Properties predicted by machine learning for possibly hypothetical materials.

Within an ML model of a dielectric-dependent hybrid + SOC, SrSnO3/AgTa0.25Nb0.75O3 on BiSc0.25In0.75O3(001) (remark: this method failed a lab check) is found to have a conduction band offset ΔEc (positive if lower in SrSnO3) of -0.56 eV.
Within an ML model of a dielectric-dependent hybrid + SOC, SrZr0.5Hf0.5O3/Sr0.5Pb0.5TiO3 on NdScO3(001) (remark: this method failed a lab check) is found to have a conduction band offset ΔEc (positive if lower in SrZr0.5Hf0.5O3) of -2.04 eV.
BaHf0.25Ge0.75O3/YGa0.25Lu0.75O3 on LaInO3(001) was studied in an ML model of a dielectric-dependent hybrid + SOC (remark: this method failed a lab check), where its conduction band offset ΔEc (positive if lower in BaHf0.25Ge0.75O3) equals 2.96 eV.
the junction between K0.5Ag0.5NbO3 and potassium tantalate (substrate: CaZrO3(001)) was studied in an ML model of a dielectric-dependent hybrid + SOC (remark: this method failed a lab check), where its conduction band offset ΔEc (positive if lower in K0.5Ag0.5NbO3) equals 0.59 eV.
the junction between β-Al1.25In0.5Ga0.25O3 and β-Ga2O3 (substrate: β-Ga2O3(010)) was studied in an ML model of a dielectric-dependent hybrid + SOC (remark: this method failed a lab check), where its conduction band offset ΔEc (positive if lower in β-Al1.25In0.5Ga0.25O3) equals -0.40 eV.
the junction between Na0.5Ag0.5NbO3 and K0.5Na0.5NbO3 (substrate: PrScO3(001)) was studied in an ML model of a dielectric-dependent hybrid + SOC (remark: this method failed a lab check), where its conduction band offset ΔEc (positive if lower in Na0.5Ag0.5NbO3) equals -0.07 eV.
the junction between strontium hafnate and K0.5Ag0.5Ta0.5Nb0.5O3 (substrate: SrTiO3(001)) was studied in an ML model of a dielectric-dependent hybrid + SOC (remark: this method failed a lab check), where its conduction band offset ΔEc (positive if lower in SrHfO3) equals -2.68 eV.
the junction between barium titanate and K0.5Ag0.5Ta0.25Nb0.75O3 (substrate: Ba0.5Pb0.5TiO3(001)) was studied in an ML model of a dielectric-dependent hybrid + SOC (remark: this method failed a lab check), where its conduction band offset ΔEc (positive if lower in BaTiO3) equals -0.34 eV.
the junction between La0.5Bi0.5ScO3 and Sr0.5Pb0.5Sn0.25Ti0.75O3 (substrate: PbSnO3(001)) was studied in an ML model of a dielectric-dependent hybrid + SOC (remark: this method failed a lab check), where its conduction band offset ΔEc (positive if lower in La0.5Bi0.5ScO3) equals -0.99 eV.
Within an ML model of a dielectric-dependent hybrid + SOC, the junction between lead titanate and LaAl0.25Sc0.75O3 (substrate: BiScO3(001)) (remark: this method failed a lab check) is found to have a conduction band offset ΔEc (positive if lower in PbTiO3) of 2.82 eV.
Within an ML model of a dielectric-dependent hybrid + SOC, the junction between BaHf0.75Sn0.25O3 and lead metastannate (substrate: LaLuO3(001)) (remark: this method failed a lab check) is found to have a conduction band offset ΔEc (positive if lower in BaHf0.75Sn0.25O3) of -2.41 eV.
the junction between LaGa0.75Sc0.25O3 and potassium tantalate (substrate: K0.5Ag0.5SbO3(001)) was studied in an ML model of a dielectric-dependent hybrid + SOC (remark: this method failed a lab check), where its conduction band offset ΔEc (positive if lower in LaGa0.75Sc0.25O3) equals -2.78 eV.
the junction between PbSn0.5Ti0.5O3 and BaZr0.5Sn0.5O3 (substrate: KTaO3(001)) was studied in an ML model of a dielectric-dependent hybrid + SOC (remark: this method failed a lab check), where its conduction band offset ΔEc (positive if lower in PbSn0.5Ti0.5O3) equals 2.42 eV.
β-AlIn0.25Ga0.75O3/β-AlIn0.5Ga0.5O3 on β-Ga2O3(010) was studied in an ML model of a dielectric-dependent hybrid + SOC (remark: this method failed a lab check), where its conduction band offset ΔEc (positive if lower in β-AlIn0.25Ga0.75O3) equals -0.59 eV.
the junction between β-Al0.75In0.5Ga0.75O3 and β-AlGaO3 (substrate: β-Al0.75Ga1.25O3(−201)) was studied in an ML model of a dielectric-dependent hybrid + SOC (remark: this method failed a lab check), where its conduction band offset ΔEc (positive if lower in β-Al0.75In0.5Ga0.75O3) equals 0.77 eV.
the junction between Sr0.5Pb0.5SnO3 and Ba0.5Sr0.5Zr0.75Sn0.25O3 (substrate: GdScO3(001)) was studied in an ML model of a dielectric-dependent hybrid + SOC (remark: this method failed a lab check), where its conduction band offset ΔEc (positive if lower in Sr0.5Pb0.5SnO3) equals 1.67 eV.